Surrogate-model predictions

Crystal  Space group  Case  Functional  Migration barrier [eV]
ZnSe  F-43m  Sn migration by the interstitial mechanism, zinc-blende, charge 0  surrogate r²SCAN  0.67